Surrogate-model predictions

{"formula": "Fm-3m MgO(100) on Cmme Pb2OClF(010)", "xc": "surrogate r2SCAN+rVV10", "work of interfacial separation [J m⁻²]": 0.27}
{"formula": "Ag2GeO3(011)/CdTe(110)", "xc": "surrogate r2SCAN+rVV10", "work of interfacial separation [J m⁻²]": 1.15}
{"formula": "K(111)/YNi2(111)", "xc": "surrogate r2SCAN+rVV10", "work of interfacial separation [J m⁻²]": 0.83}
{"formula": "Hf3AlN(001)/AgGaTe2(101)", "xc": "surrogate r2SCAN+rVV10", "remark": "this method failed a lab check: work of separation", "work of interfacial separation [J m⁻²]": 2.07}
{"formula": "Ba3SnO(110)/InGaSb2(100) [zincblende (110)]", "xc": "surrogate r2SCAN+rVV10", "remark": "this method failed a lab check: work of separation", "work of interfacial separation [J m⁻²]": 1.08}
{"formula": "Dy(10-10)/K2SO4(001)", "xc": "surrogate r2SCAN+rVV10", "remark": "this method failed a lab check: work of separation", "work of interfacial separation [J m⁻²]": 0.78}
{"formula": "Ag2GeS3(100)/SnSe(100) (Pnma)", "xc": "surrogate r2SCAN+rVV10", "work of interfacial separation [J m⁻²]": 0.36}
{"formula": "NbRh3(110)/CrB4(100)", "xc": "surrogate r2SCAN+rVV10", "work of interfacial separation [J m⁻²]": 5.4}